Zr3Mo8SiO32 [C2, monoclinic]
functional: ML-HSE06 hybrid DFT
optical permittivity ε_opt: 3.74

Na15BaGa4O9F11 [Pm, monoclinic]
functional: ML-DD-r2SCANH with spin-orbit coupling
estimated band gap: 6.15 eV